Surrogate-model predictions

| Crystal | Functional | Remark | Result |
|---|---|---|---|
| ZrIr<sub>3</sub>(100)/BaB<sub>2</sub>Se<sub>6</sub>(001) | surrogate r2SCAN+rVV10 | this method failed a lab check: work of separation | work of interfacial separation 2.48 J/m2 |
| LuRh<sub>2</sub>(110)/Ta<sub>3</sub>Al<sub>2</sub>C(110) | surrogate r2SCAN+rVV10 | - | work of interfacial separation 5.41 J/m2 |
| PrMg(110)/RuSb<sub>2</sub>(110) | surrogate r2SCAN+rVV10 | this method failed a lab check: work of separation | work of interfacial separation 2.02 J/m2 |
| Nb<sub>6</sub>C<sub>5</sub>(110)/Ta<sub>3</sub>N<sub>5</sub>(001) | surrogate r2SCAN+rVV10 | this method failed a lab check: work of separation | work of interfacial separation 3.63 J/m2 |
| Fd-3m SrPd2(111) on R-3m Ba3P2O8(0001) | surrogate r2SCAN+rVV10 | this method failed a lab check: work of separation | work of interfacial separation 1.25 J/m2 |
| PtTe(0001)/Nb<sub>3</sub>S<sub>4</sub>(10-10) | surrogate r2SCAN+rVV10 | - | work of interfacial separation 1.18 J/m2 |
| Pm-3m ScRh3(110) on R-3m Th3N4(01-15) | surrogate r2SCAN+rVV10 | this method failed a lab check: work of separation | work of interfacial separation 2.38 J/m2 |
| Mo(110)/CaS(100) | surrogate r2SCAN+rVV10 | this method failed a lab check: work of separation | work of interfacial separation 1.35 J/m2 |
| NbAu<sub>2</sub>(10-11)/Ta<sub>2</sub>C(0001) | surrogate r2SCAN+rVV10 | - | work of interfacial separation 4.68 J/m2 |
| Ti<sub>2</sub>O(0001)/Tb<sub>2</sub>O<sub>2</sub>Te(103) | surrogate r2SCAN+rVV10 | this method failed a lab check: work of separation | work of interfacial separation 2.39 J/m2 |
| Ca<sub>3</sub>Ti<sub>2</sub>O<sub>7</sub>(110)/InGaN<sub>2</sub>(010) [wurtzite (10-10)] | surrogate r2SCAN+rVV10 | - | work of interfacial separation 1.42 J/m2 |
| Fm-3m HfC(100) on P21/c Ba3P14(010) | surrogate r2SCAN+rVV10 | this method failed a lab check: work of separation | work of interfacial separation 0.82 J/m2 |
| Ta<sub>5</sub>N<sub>6</sub>(0001)/Bi<sub>2</sub>Te<sub>3</sub>(0001) | surrogate r2SCAN+rVV10 | this method failed a lab check: work of separation | work of interfacial separation 1.74 J/m2 |
| Ti<sub>3</sub>AlC<sub>2</sub>(0001)/Mo<sub>2</sub>GaC(0001) | surrogate r2SCAN+rVV10 | - | work of interfacial separation 5.74 J/m2 |
| Al(110)/SrNb<sub>2</sub>O<sub>6</sub>(010) | surrogate r2SCAN+rVV10 | this method failed a lab check: work of separation | work of interfacial separation 1.36 J/m2 |
| interface between Fe(110) and polar orthorhombic hafnia-structured ZrO<sub>2</sub>(100) | surrogate r2SCAN+rVV10 | this method failed a lab check: a work of adhesion's change between two substrates | work of separation (WoS) 1.85 J/m2 |